MgTeO4 (C2/m) was studied in ML-r2SCANh (remark: without LO-TO splitting), where its highest phonon wavenumber at q = 0 (without LO–TO splitting) equals 837 cm⁻¹.

Within ML-r2SCAN+rVV10, Sr2MgAs2 (P1) (remark: without LO-TO splitting) is found to have a highest phonon wavenumber at q = 0 (without LO–TO splitting) of 279 cm⁻¹.

CsSiTe2 (P42/nmc) was studied in ML-DFT (r2SCAN) (remark: without LO-TO splitting), where its highest phonon wavenumber at q = 0 (without LO–TO splitting) equals 468 cm⁻¹.

MnV2Ge2F14 (Ccce) was studied in ML-r2SCAN+U (remark: without LO-TO splitting), where its highest phonon wavenumber at q = 0 (without LO–TO splitting) equals 641 cm⁻¹.

Within ML-r2SCAN+rVV10, TlYP2Se6 (P2_1) (remark: without LO-TO splitting) is found to have a highest phonon wavenumber at q = 0 (without LO–TO splitting) of 500 cm⁻¹.

Within ML-DFT (r2SCAN), SrPbHg2F8 (I-4m2) (remark: without LO-TO splitting) is found to have a highest phonon wavenumber at q = 0 (without LO–TO splitting) of 385 cm⁻¹.

Zn(NH2)Cl (Pmna) was studied in ML-DFT (r2SCAN) (remark: without LO-TO splitting), where its highest phonon wavenumber at q = 0 (without LO–TO splitting) equals 3649 cm⁻¹.

Within ML-hybrid DFT (HSE06), Na2Ti4O9 (C2/m) (remark: without LO-TO splitting) is found to have a highest phonon wavenumber at q = 0 (without LO–TO splitting) of 969 cm⁻¹.

K4Fe4MoO10 (Immm) was studied in ML-PBEsol+U (remark: without LO-TO splitting), where its highest phonon wavenumber at q = 0 (without LO–TO splitting) equals 734 cm⁻¹.

LiHo3Ge2O8F2 (C2/c) was studied in ML-DFT (r2SCAN) (remark: without LO-TO splitting), where its highest phonon wavenumber at q = 0 (without LO–TO splitting) equals 834 cm⁻¹.

Ba3Ca2MgGa3Si3N3 (Cc) was studied in ML-DFT (r2SCAN) (remark: without LO-TO splitting), where its highest phonon wavenumber at q = 0 (without LO–TO splitting) equals 677 cm⁻¹.

Cs3SmTe3P2S13 (P-1) was studied in ML-r2SCAN+rVV10 (remark: without LO-TO splitting), where its highest phonon wavenumber at q = 0 (without LO–TO splitting) equals 580 cm⁻¹.

Within ML-DFT (r2SCAN), Bi16O25 (I-42m) (remark: without LO-TO splitting) is found to have a highest phonon wavenumber at q = 0 (without LO–TO splitting) of 643 cm⁻¹.

DyPaO4 (P4/mmm) was studied in ML-DFT (r2SCAN) (remark: without LO-TO splitting), where its highest phonon wavenumber at q = 0 (without LO–TO splitting) equals 592 cm⁻¹.

Within ML-PBEsol+U, Ac2FeAlO6 (R-3) (remark: without LO-TO splitting) is found to have a highest phonon wavenumber at q = 0 (without LO–TO splitting) of 715 cm⁻¹.

Ca5As3H (P63/mcm) was studied in ML-DFT (r2SCAN) (remark: without LO-TO splitting), where its highest phonon wavenumber at q = 0 (without LO–TO splitting) equals 721 cm⁻¹.